tetragonal Rb3BeF5 [#140] by ML-r2SCAN -> effective hole mass along the crystallographic c axis 9 m0
trigonal Ca3AcAl2CoN6 [#152] by ML-r2SCAN -> effective hole mass along the crystallographic c axis 5 m0
tetragonal Tl2OsBr2Cl4 [#139] by ML-r²SCAN+rVV10 -> effective hole mass along the crystallographic c axis 2.6 m0
BaSiN2 [Pna21] by ML-r2SCAN -> effective hole mass along the crystallographic c axis 1.7 m0